Within ML-r²SCAN, CaYTl (space group P63/mmc, no. 194) is found to have a bulk modulus B0 of 45.6 GPa.
Hg(PF6)Cl (space group C2, no. 5) was studied in ML-r²SCAN, where its high-frequency dielectric constant ε∞ (r2SCAN) equals 2.53.
InAl3P4 (space group P-43m) was studied in ML-r²SCAN, where its high-frequency dielectric constant equals 7.89.
Within ML-r2SCAN+rVV10, amorphous Co39Zr31Hf16La14 oxide (remark: a learned potential made the glass) is found to have a Young's modulus of 115 GPa.
Within ML-HSE06 on a learned potential's paths, Mg migration by the vacancy mechanism in MgSr2TeO6 (space group C2/c) (charge: 2, path: the easiest) is found to have an activation barrier for hopping of 2.60 eV.
Neutral v(O) in FeVO4 (space group Cmmm, no. 65) (O-rich regime) was studied in ML-r²SCAN, where its defect formation energy equals 2.19 eV.
Within ML-r²SCAN, AlZnFe4Ge2 (space group Pma2, no. 28) (remark: without LO-TO splitting) is found to have a maximum zone-center phonon frequency (no LO-TO splitting) of 334 cm-1.
Pm-3m CsCl(110) on Pnnm PtO2(110) was studied in ML-r2SCAN+rVV10 (remark: this method failed a lab check), where its work of separation equals 0.81 J m-2.